{"compound": "HgZn3O4", "space_group": "Pmn2_1, No. 31", "method": "ML-HSE", "estimated band gap Eg [eV]": 1.19}
{"compound": "CsNdZnS3", "space_group": "Cmcm, No. 63", "system": "(110) slab", "method": "ML-r²SCAN", "remark": "4f levels left out", "IP [eV]": 4.64}
{"compound": "MgZrPd2Sb2", "space_group": "I-42d", "method": "ML-HSE", "estimated band gap Eg [eV]": 0.37}
{"compound": "Ca7Ga3C2", "space_group": "Cmmm", "system": "(110) surface", "method": "ML-r2SCAN+rVV10", "work function φ [eV]": 2.89}
{"compound": "AcSiH", "space_group": "Cmcm, No. 63", "system": "(131) slab", "method": "ML-r²SCAN", "specific surface energy [J/m^2]": 0.89}
{"compound": "Mg2IrGe", "space_group": "P63/mmc", "system": "(10-11) surface", "method": "ML-RPBE", "DFT-RPBE adsorption energy E_ads of H [eV]": -0.38}
{"compound": "BiW4Se8", "space_group": "F-43m", "system": "neutral Bi vacancy, Bi-rich", "method": "ML-r²SCAN", "defect formation energy [eV]": 0.83}
{"compound": "KHf4Pd4Se4S4", "space_group": "P3m1, No. 156", "method": "ML-r2SCAN+rVV10", "shear modulus of elasticity [GPa]": 23.6}
{"compound": "GdBiFe2O6", "space_group": "P2_1/m, No. 11", "method": "ML-HSE06, on the structure from r2SCAN", "HSE06 electronic dielectric constant": 6.01}
{"compound": "single-layer ZrS2/NiSi2 (110)", "method": "ML-r2SCAN+rVV10", "Wad (unrelaxed) [J/m^2]": 0.39}
{"compound": "Ba6Mn5O16", "space_group": "Cmce, No. 64", "system": "(010) slab", "method": "ML-r²SCAN", "r2SCAN-calculated fluorine adsorption energy ΔE_F [eV]": 0.30}
{"compound": "a-Si0.7Sc0.3O1.85/single-layer WSe2", "method": "ML-r2SCAN with hybrid band edges", "remark": "a learned potential made the glass; this method failed a lab check", "electron tunneling barrier [eV]": 1.98}
{"compound": "Sc3AlC2", "space_group": "P63/mmc", "method": "ML-r²SCAN", "shear modulus of elasticity [GPa]": 65}
{"compound": "SrPtIrO6", "space_group": "P-31c", "method": "ML-r2SCAN and HSE06", "ε_inf": 6.93}
{"compound": "ZrSi2SnO8", "space_group": "P1, No. 1", "method": "ML-r²SCAN", "bulk elastic modulus [GPa]": 182}
{"compound": "Cd3Ni on amorphous Al2O3", "method": "ML-r²SCAN", "remark": "a learned potential made the glass; this method failed a lab check", "effective work function (EWF) [eV]": 3.83}
{"compound": "PdSeO3 bilayer", "method": "ML-r2SCAN+rVV10", "remark": "this method failed a lab check", "interfacial work of separation [J/m^2]": 0.408}
{"compound": "amorphous Se52Ge29As19", "method": "ML-r2SCAN+rVV10", "remark": "a learned potential made the glass", "Young's modulus [GPa]": 21.1}
{"compound": "monolayer BiOBr on Cu(100)", "method": "ML-r2SCAN+rVV10", "Wad (unrelaxed) [J/m^2]": 0.50}
{"compound": "Ti3Al (10-10) on Cs2S3 (110)", "method": "ML-r2SCAN+rVV10", "remark": "this method failed a lab check", "separation work [J/m^2]": 2.29}
{"compound": "PbTiO3/CaSn0.5Ge0.5O3 on Ba0.5Pb0.5TiO3(001)", "method": "an ML model of a dielectric-dependent hybrid with spin–orbit coupling", "remark": "this method failed a lab check", "electron barrier from PbTiO3 into CaSn0.5Ge0.5O3 [eV]": 0.26}
{"compound": "Ca4TeS3", "space_group": "P2_1/c, No. 14", "system": "La-on-Ca substitution (LaCa)", "method": "ML-HSE", "remark": "further charges may be stable", "(+/0) donor level above the valence band [eV]": 2.45}
{"compound": "OsAs2 (010) on Sb2Te3 (0001)", "method": "ML-r2SCAN+rVV10", "remark": "this method failed a lab check", "separation work [J/m^2]": 0.49}
{"compound": "Nd2Ti2O7 pyrochlore", "method": "ML-r2SCAN, quasi-harmonic to first order", "r²SCAN orientation-averaged coefficient of linear thermal expansion at 300 K [ppm/K]": 13.0}